Output of a DFT surrogate for real and hypothetical materials (not calculations):

ML-r²SCAN with hybrid band edges run on a-Nb₀.₇Hf₀.₃O₂.₃₅/GaN (remark: a learned potential made the glass; this method failed a lab check) finished: CBO (insulator relative to the semiconductor) = 0.93 eV
ML-r²SCAN with hybrid band edges run on a-Ti₀.₆Zr₀.₄O₂/GaAs (remark: a learned potential made the glass; this method failed a lab check) finished: CBO (insulator relative to the semiconductor) = 0.82 eV
ML-r²SCAN with hybrid band edges run on a-Nd₀.₇Hf₀.₃O₁.₆₅/single-layer MoS₂ (remark: a learned potential made the glass; this method failed a lab check; 4f levels left out) finished: CBO (insulator relative to the semiconductor) = 3.47 eV
ML-r²SCAN with hybrid band edges run on a-Si₀.₆Sc₀.₄O₁.₈/single-layer MoS₂ (remark: a learned potential made the glass; this method failed a lab check) finished: CBO (insulator relative to the semiconductor) = 2.70 eV